The numbers that follow are not calculations or measurements: all are machine-learned estimates of what the specified method would give. Some random noise has been added.

The ML-HSE06 neutral-interstitial binding energy for the vacancy-dopant cluster SbV in Ge after capturing an interstitial S atom is about 3.1 eV.
Here the segregation energy (final minus initial energy as the dopant leaves the semiconductor interior for the best interface site) for Ni3Sn4 (relaxed from COD 2106093) on Si(001) with an interstitial F atom at the interface (remark: an idealized interface) is given by ML-r2SCAN as -1.6 eV.
At the ML-HSE06 level, the binding energy (energy released when two neutral defects form a neutral pair) for interstitial Ru and the Pt_i defect on neighbouring sites in germanium is 1.10 eV.
For reference, the ML-r2SCAN interfacial dopant segregation energy for the Zn_i defect at the interface that Ge(001) forms with Ti (hcp) (remark: an idealized interface) is about -2.5 eV.
ML-r2SCAN+rVV10 impurity-modified work of separation for a layer of Ag(001) on a substrate of rock salt-type TiN(001) with O at an areal density of 2.5 nm^-2 sandwiched between them (remark: this method has passed no lab check, and failed one on pairs that react): 1.4 J/m².
Question: For an overlayer of Nb(110) on La2O3(0001) (A-type sesquioxide structure) with H at 3.2 atoms per nm² at the buried interface (remark: this method failed a lab check: a work of adhesion's change between two substrates), what is the relaxed interfacial work of separation in ML-r2SCAN+rVV10? Answer: 1.3 J/m2.
For a system consisting of an interstitial Al atom at the buried interface of PdAs2 (relaxed from COD 9012346)-covered Si(001) (remark: an idealized interface), the ML-r2SCAN interfacial dopant segregation energy is -3.0 eV.
At the ML-HSE06 level, the defect-pair binding energy (all species neutral, positive for attraction) for a single W atom replacing Ce immediately neighbouring the N_i defect in CeO2 is 1.0 eV.
With exchange and correlation described by ML-HSE06, the neutral complex binding energy for interstitial Au and a single B interstitial in adjacent positions in the polar orthorhombic HfO2 lattice is 3.14 eV.
The binding energy of the added interstitial obtained with ML-HSE06 for the Al_i defect held at a vacancy with three Se on neighbouring lattice sites in germanium (remark: all defects neutral) is 2.8 eV.
The ML-r2SCAN data give the segregation energy (final minus initial energy as the dopant leaves the semiconductor interior for the best interface site) for an extra Pt atom between lattice sites at the Si(001) face beneath a layer of YGe (remark: an idealized interface) as -2.78 eV.
If you need the dopant segregation energy (best interface site relative to the semiconductor interior, negative if the interface is preferred) for the As_Si substitutional defect in the interfacial region of YSb (rock salt)/Si(001) (remark: an idealized interface), ML-r2SCAN gives about -1.6 eV.
Checked the ML-HSE06 neutral-pair binding energy (positive when the pair is more stable than its separate neutral parts) for the 1NN complex of one Be atom in place of a host Ge atom with the Sr-on-Ge substitution in SiGe, ordered as zinc blende (the real alloy is random) and got 1.1 eV.
The defect-pair binding energy (all species neutral, positive for attraction) obtained with ML-HSE06 for C (Fd-3m) containing a single Ca atom replacing C and an extra Ni atom between lattice sites as nearest neighbours is about 6.7 eV.
Method: ML-r2SCAN; property: relaxed interfacial work of separation; structure: Sn(100) deposited over 0.42 ML of H on wurtzite-type GaN(10-10) (remark: not checked against measurements); value: 1.0 J/m2.
The ML-HSE06 binding energy (drop in energy from two distant neutral defects to one neutral pair) for Li at a site normally held by Ge in the first coordination shell of As occupying one Ge site in germanium is 1.8 eV.
With exchange and correlation described by ML-HSE06, the binding energy (separated minus paired, all defects neutral) for the nearest-neighbour pair of Zr on the Te sublattice and As at a site normally held by Te in monolayer MoTe2 is 1.2 eV.
